Estimates for ideal, clean interfaces

* Mo (111) (Im-3m)/TlF3 (101) (Pnma) stack: ML-estimated r2SCAN+rVV10 (remark: this method failed a lab check: work of separation) work of separation 4.63 J/m²
* AlP (111)A (F-43m)/GaSe (0001) (P-6m2) stack: ML-estimated r2SCAN+rVV10 work of separation 0.4 J/m²